RuRh2 in Cmcm, neutral Ru vacancy, Ru-rich; ML-r2SCAN; defect formation energy without geometry optimisation: 2.26 eV
NiC in P4/mmm, neutral C vacancy, C-rich; ML-r2SCAN; defect formation energy without geometry optimisation: 0.71 eV
Hf2Pd5Pt in Pbam, neutral missing platinum atom (V_Pt), Pt-rich; ML-r2SCAN; defect formation energy without geometry optimisation: 3.03 eV
Ga3Li4Mn3NbO12 in P-43n, neutral missing lithium atom (V_Li), Li-rich; ML-r2SCAN; defect formation energy without geometry optimisation: 4.58 eV
ordered HfTe1.5S0.5 in P3m1, neutral missing hafnium atom (V_Hf), Hf-rich; ML-r2SCAN+rVV10; defect formation energy without geometry optimisation: 5.9 eV
BiSb3Te6 in R3m, neutral missing bismuth atom (V_Bi), Bi-rich; ML-r2SCAN+rVV10; defect formation energy without geometry optimisation: 1.86 eV
GaIr3 in Pm-3m, neutral Ga vacancy, Ga-rich; ML-r2SCAN; defect formation energy without geometry optimisation: 2.69 eV
In2LaMg4 in Pnnm, neutral missing indium atom (V_In), In-rich; ML-r2SCAN; defect formation energy without geometry optimisation: 1.99 eV
Ge2La5N2 in Cmce, neutral missing nitrogen atom (V_N), N-rich; ML-r2SCAN+rVV10; defect formation energy without geometry optimisation: 4.07 eV
MgTi4(PO4)6 in P-1, neutral Mg vacancy, Mg-rich; ML-r2SCAN; defect formation energy without geometry optimisation: 11.4 eV
Co3LaMg2 in P6/mmm, neutral missing lanthanum atom (V_La), La-rich; ML-r2SCAN; defect formation energy without geometry optimisation: 3.27 eV
LaN7Si4Sr in P63mc, neutral missing strontium atom (V_Sr), Sr-rich; ML-r2SCAN; defect formation energy without geometry optimisation: 7.7 eV
B2BaF2S6Zn3 in P-3, neutral missing boron atom (V_B), B-rich; ML-r2SCAN; defect formation energy without geometry optimisation: 5.7 eV
β-AgAlO2, neutral missing silver atom (V_Ag), Ag-rich; ML-r2SCAN; defect formation energy without geometry optimisation: 1.49 eV
AlBO2Se in Cmc21, neutral missing aluminum atom (V_Al), Al-rich; ML-r2SCAN; defect formation energy without geometry optimisation: 10.6 eV
O40Pb15Sn3Zr2 in P2, neutral missing oxygen atom (V_O), O-rich; ML-r2SCAN; defect formation energy without geometry optimisation: 2.07 eV
ZrTiSi in Pnma, neutral Si vacancy, Si-rich; ML-r2SCAN; defect formation energy without geometry optimisation: 4.37 eV
Mo3O8 in Pbam, neutral missing molybdenum atom (V_Mo), Mo-rich; ML-r2SCAN+U; defect formation energy without geometry optimisation: 12.3 eV
La5Mg24 in I-43m, neutral missing magnesium atom (V_Mg), Mg-rich; ML-r2SCAN; defect formation energy without geometry optimisation: 1.07 eV
As4C4PtSc3 in I41md, neutral missing platinum atom (V_Pt), Pt-rich; ML-r2SCAN; defect formation energy without geometry optimisation: 2.35 eV
AlRu7 in P-6m2, neutral missing aluminum atom (V_Al), Al-rich; ML-r2SCAN; defect formation energy without geometry optimisation: 3.53 eV
O4ScSn2 in I4/mmm, neutral missing scandium atom (V_Sc), Sc-rich; ML-r2SCAN; defect formation energy without geometry optimisation: 12.6 eV
BiGePt2 in Fm-3m, neutral missing platinum atom (V_Pt), Pt-rich; ML-r2SCAN; defect formation energy without geometry optimisation: 0.58 eV
ordered Ga0.75Al0.25N in Cm, neutral missing gallium atom (V_Ga), Ga-rich; ML-r2SCAN; defect formation energy without geometry optimisation: 8.1 eV
TmSc3O6 in C2, neutral O vacancy, O-rich; ML-r2SCAN; defect formation energy without geometry optimisation: 7.0 eV
AlGaY in Pnma, neutral missing yttrium atom (V_Y), Y-rich; ML-r2SCAN; defect formation energy without geometry optimisation: 3.06 eV
As4ScY3 in Cmmm, neutral missing yttrium atom (V_Y), Y-rich; ML-r2SCAN; defect formation energy without geometry optimisation: 6.9 eV
MgCu2-type Pt2Y, neutral missing yttrium atom (V_Y), Y-rich; ML-r2SCAN; defect formation energy without geometry optimisation: 3.24 eV
BeRh2Si in Fm-3m, neutral missing beryllium atom (V_Be), Be-rich; ML-r2SCAN; defect formation energy without geometry optimisation: 0.88 eV
AsPdS in P213, neutral missing palladium atom (V_Pd), Pd-rich; ML-r2SCAN; defect formation energy without geometry optimisation: 1.98 eV
AlBi2O12ScSr4 in P-1, neutral missing strontium atom (V_Sr), Sr-rich; ML-r2SCAN+rVV10; defect formation energy without geometry optimisation: 11.3 eV
BiO3Rh in R3c, neutral missing oxygen atom (V_O), O-rich; ML-r2SCAN; defect formation energy without geometry optimisation: 3.42 eV